We used a machine-learned model to estimate what the named method would give for every value below; these are not calculations or measurements. Some random noise has been added.

The ML-HSE06 data give the association energy (energy released on pairing, with all species neutral) for one vanadium atom in an interstitial position immediately neighbouring Sn on the Al sublattice in α-Al2O3 as 0.51 eV.
The predicted defect-defect binding energy for substitutional Sb on the O site immediately neighbouring the Si-on-Ti substitution in TiO2 (I41/amd) (remark: all defects neutral), using ML-HSE06, is about 0.6 eV.
At the ML-HSE06 level, the binding energy (energy released when two neutral defects form a neutral pair) for the first-neighbour pair formed by the C_N substitutional defect and an interstitial Al atom in AlN (P63mc) is 4.4 eV.
Here the neutral complex binding energy for the 1NN complex of Re on the Ga sublattice with Hf substituting for Ga in GaAs (F-43m) is given by ML-HSE06 as 0.7 eV.
The ML-HSE06 result for the pair dissociation energy (energy needed to split the neutral pair into isolated neutral defects) of P on the O sublattice and H on the O sublattice in adjacent positions in the fluorite CeO2 lattice is 0.4 eV.
The short answer is that the ML-HSE06 pair binding energy (neutral charge states, negative if unbound) for HfSiO4 with Re at a site normally held by Si sitting right next to B on the Si sublattice is 1.9 eV.
When a pair of adjacent defects in SiC (P63mc) comprising Ag at an interstitial site and Sb substituting for Si is treated with ML-HSE06, the neutral-pair binding energy (positive when the pair is more stable than its separate neutral parts) is 0.1 eV.
The binding energy (neutral pair relative to its separate neutral parts, positive if bound) that ML-HSE06 assigns to wurtzite ZnO containing Br substituting for O and the Ge_Zn substitutional defect as nearest neighbours is -1.1 eV.
Turning to the V_O defect paired with Ge occupying one N site at nearest-neighbour distance in Si2N2O, the ML-HSE06 neutral-pair binding energy (positive when the pair is more stable than its separate neutral parts) amounts to about 2.2 eV.
The short answer is that the ML-HSE06 neutral binding energy (referenced to the two isolated neutral defects, positive if pairing is favoured) for the nearest-neighbour pair of the Sc interstitial and an extra H atom between lattice sites in La2O3 (P-3m1) is 1.6 eV.
We report the ML-HSE06 pair binding strength (energy by which the neutral pair lies below its separate neutral constituents) for interstitial vanadium immediately neighbouring one Cl atom in place of a host C atom in 3C-SiC as about 1.0 eV.
